Estimates for ideal, clean interfaces

Ru₅Si₃(010)/Cu₂HgGeS₄(001) by surrogate r2SCAN+rVV10 (remark: this method failed a lab check: work of separation) => work of separation 1.58 J/m²